# A fitted model's guesses for materials that may not exist (not first-principles results)

compound  space group  system  method  four phonon percent of heat carrying phonons scattering
KMgZn2(BO3)2F  P-31c  T = 300 K  ML-DFT (r2SCAN)  19.2
Sc2GeCl2  R-3m  T = 300 K  ML-r2SCAN+rVV10  6.3
Na2Zn(CO3)2  R-3  T = 300 K  ML-DFT (r2SCAN)  23.0
Mg3PdO2(BiO3)2  Cc  T = 300 K  ML-DFT (r2SCAN)  6.1
Sc3AlTe6  R3  T = 300 K  ML-DFT (r2SCAN)  5.72
MgMn3S6  R3  T = 300 K  ML-r2SCAN+U  5.04
scandium(III) hydroxide  R-3  T = 300 K  ML-DFT (r2SCAN)  15.4
Sr4Ga2Te2S5  P4/mbm  T = 300 K  ML-r2SCAN+rVV10  5.9
stannous tungstate  P21/c  T = 300 K  ML-DFT (r2SCAN)  12.6
Ba2NbWN5  Cmc21  T = 300 K  ML-DFT (r2SCAN)  6.8
Y6PdS12  R-3  at 300 K  ML-DFT (r2SCAN)  6.7
Ba2SrGe12O27  C2  T = 300 K  ML-DFT (r2SCAN)  9.4
InAsS3  C2/m  T = 300 K  ML-r2SCAN+rVV10  13.3
SrHoCuFeO5  P4mm  T = 300 K  ML-r2SCAN+U  8.7
CdUO4  Imma  at 300 K  ML-r2SCAN+U  11.6
Ca4GeSi  P4/mmm  at 300 K  ML-DFT (r2SCAN)  7.2
NiY2O4  Imma  T = 300 K  ML-r2SCAN+U  5.22
Ca3Al2P4  C2/c  T = 300 K  ML-DFT (r2SCAN)  10.1
CaSc2Se4  Pnma  at 300 K  ML-DFT (r2SCAN)  8.2
Ag2MgGeTe4  I-42m  T = 300 K  ML-r2SCAN+rVV10  28.7
copper manganese tin sulfide  Pmn21  T = 300 K  ML-DFT (r2SCAN)  17.1
Na3Ta8Cu21Te32  P1  at 300 K  ML-r2SCAN+rVV10  11.2
ScTi2Al3Ag4Se12  R-3m  T = 300 K  ML-DFT (r2SCAN)  19.2
monoclinic Gd2MoO6  -  T = 300 K  ML-DFT (r2SCAN)  6.7
Na3Ca3InP4  P63mc  T = 300 K  ML-DFT (r2SCAN)  14.0
RbZn2InS4  I-42m  T = 300 K  ML-DFT (r2SCAN)  13.6
Tl3Ga5O12  P21  T = 300 K  ML-DFT (r2SCAN)  9.3
KLiLu2S4  P-43m  T = 300 K  ML-DFT (r2SCAN)  7.5
Al4C3  P-3m1  at 300 K  ML-DFT (r2SCAN)  3.73
Cs3AsO3  P213  T = 300 K  ML-r2SCAN+rVV10  17.8
krypton  P63/mmc  T = 300 K  ML-DFT (r2SCAN)  29.3
LuGeF7  P4/mmm  T = 300 K  ML-r2SCAN+rVV10  14.6